Estimated by a model fitted to DFT

V(110) on NiSi(011) (MnP structure) | ML-predicted r2SCAN+rVV10 (remark: this method has passed no lab check, and failed one on pairs that react) | reversible work per unit area to separate the interface into two free surfaces: 4.41 J/m²
fcc Al(111) on a tetragonal InGaSb₂(100) [zincblende (110)] substrate | ML-predicted r2SCAN+rVV10 (remark: this method failed a lab check: work of separation) | work per unit area to separate the interface into two free surfaces: 0.84 J/m²
R-3m CuAlO2(01-12) on Fm-3m GeTe(110) | ML-predicted r2SCAN+rVV10 | work per unit area to separate the interface into two free surfaces: 0.62 J/m²
CoAl(110) on a HfSiO₄(100) substrate | ML-predicted r2SCAN+rVV10 (remark: this method failed a lab check: a work of adhesion's change between two substrates) | reversible work per unit area to separate the interface into two free surfaces: 0.92 J/m²
Pm-3n V3Sb(111) on Pm-3m LaB6(111) | ML-predicted r2SCAN+rVV10 | work per unit area to separate the interface into two free surfaces: 3 J/m²
P6/mmm YbSi2(10-11) on Fm-3m NaI(110) | ML-predicted r2SCAN+rVV10 (remark: this method failed a lab check: work of separation) | work per unit area to separate the interface into two free surfaces: 0.39 J/m²
tetragonal CuAu(110) on an orthorhombic FeB(001) substrate | ML-predicted r2SCAN+rVV10 | work per unit area to separate the interface into two free surfaces: 2.89 J/m²
R-3m PtTe(0001) on Cmcm ZrTe5(010) | ML-predicted r2SCAN+rVV10 | work per unit area to separate the interface into two free surfaces: 0.3 J/m²